Ca6HoSc(BO3)6 [R-3] / ML-r2SCAN / electron Frohlich coupling: 9.3
RbSn2O4 [P21/c] / ML-r2SCAN / Poisson ratio: 0.267
MnBTeS [I212121] / ML-r2SCAN / highest polar longitudinal frequency: 674 cm-1
TaZnBN2O2 [P63mc] / ML-r2SCAN / Debye temperature of the mean phonon frequency: 936 K
FrIn(SeO4)2 [P-3] / ML-r2SCAN / Young's modulus: 39.5 GPa
CaCd(AsO4)(OH) [Pnma] / ML-r²SCAN shifted to the HSE06 gap / onset of direct absorption at 1 per μm: 5.01 eV
FePt(100) (P4/mmm)/Nb3Pt(100) (Pm-3n) stack / ML-r²SCAN+rVV10 / contact potential: 0.41 eV
GaOF [Pnma] / ML-DD-r²SCANH / excess of the least direct gap over the band gap by DD-r2SCANH: 0.002 eV